# Learned estimates of DFT results (not calculations)

We ran ML-r²SCAN on SrRh8Cu2 [C2/m] and found that its transverse sound velocity is 2.62 km/s.